Crystal & Space group & System & Theory & Remark & Result \\
\hline
La2Mo3S12 & #14 & V_S, in the growth that favours it most & ML-r2SCAN with HSE06 band edges & further charges may be stable & formation energy for E_F in the middle of the band gap 0.90 eV \\
Ca2CuW3O8 & #8 & - & ML-r2SCAN & - & estimated band-gap energy 0.23 eV \\
MgFe2Br8 & C2/m & - & ML-r2SCAN+U+rVV10 & - & m_e* 16.9 m₀ \\
Cs3CeY3Se8 & #2 & - & ML-r2SCAN+rVV10 & - & formation energy from the elements -2.00 eV/atom \\
amorphous Si72Ta28 oxynitride with 6% N & - & - & an ML model of a learned potential & - & mass density 3.62 g/cm^3 \\
Be5Zn7HgTe4Se8 & #216 & - & ML-r2SCANh & - & electronic dielectric constant 6.70 \\
ZrAg on CdSe(0001) & - & - & ML-r2SCAN & - & interfacial energy γ -0.74 J m-2 \\
ThPaIn2Bi4 & #25 & - & ML-r2SCAN & - & resistivity ρ at 300 K 56 μΩ·cm \\
BaMg2Ge3WN8 & #121 & at 300 K & ML-r2SCAN & - & κ_L (isotopically pure) 9.1 W/(m K) \\
RaLa2Sc2O7 & #136 & - & ML-HSE06 & - & electronic dielectric constant 4.14 \\
Cr2S3 & P-31c & at 300 K & ML-r2SCAN & - & κ_L (isotopically pure) 14.3 W/(m K) \\
CsTl3Te8Cl12 & #63 & - & ML-r2SCAN+rVV10 & - & shear modulus of elasticity 6.7 GPa \\